Estimated by a model fitted to DFT

monoclinic HfO2, P at an O site next to a Si atom occupying a Hf site | ML-predicted HSE06 | binding energy (positive if they attract) (P_O(+3) + Si_Hf(0) → P_O–Si_Hf(+3)): 3.17 eV
C (Fd-3m), Si on C's site next to interstitial N | estimated HSE06 | binding energy of the neutral pair: 0.29 eV
silicon, interstitial Be next to interstitial N | estimated HSE06 | equilibrium binding energy at the conduction band's bottom: 1.68 eV
β-Ga2O3, Br_O-P_O pair | ML-estimated HSE06 | binding energy for Br_O(+1) + P_O(-1) → Br_O–P_O(0): 0.53 eV
cubic BN, Ti_B substitution paired with a N_i interstitial | surrogate HSE06 | binding energy evaluated at mid-gap: 2.42 eV
zinc-blende GaAs, Al substituting for Ga next to Sc substituting for Ga | ML-predicted HSE06 | binding energy when E_F lies at mid-gap: -0.01 eV
rhombohedral LaAlO3 (R-3c), Co_i-La_i pair | ML-estimated HSE06 | binding energy (positive if they attract) (Co_i(+3) + La_i(+3) → Co_i–La_i(+6)): -1.01 eV
α-quartz SiO2, complex of an aluminum atom occupying a silicon site and a hydrogen interstitial | ML-predicted HSE06 | E_B (neutral): 5.93 eV
cuprite Cu2O, complex of the B_Cu substitutional defect and Na occupying one Cu site at nearest-neighbour separation | ML-estimated HSE06 | pair binding energy at total charge +1: 0.37 eV
zinc-blende GaP (F-43m), Cd on Ga's site next to interstitial F | ML-estimated HSE06 | binding energy in the neutral charge state: 1.04 eV
ZnTe (F-43m), I on the Te sublattice and the V_Te defect side by side | ML-estimated HSE06 | neutral binding energy: 0.29 eV
diamond-cubic Ge, Cl_Ge-F_Ge complex | surrogate HSE06 | binding energy evaluated at the conduction band's bottom: 2.55 eV